Q: What does ML-r²SCAN and r²SCAN+rVV10 give for KOH·H2O (C2/m, No. 12)?
A: The electronic dielectric constant is 2.2.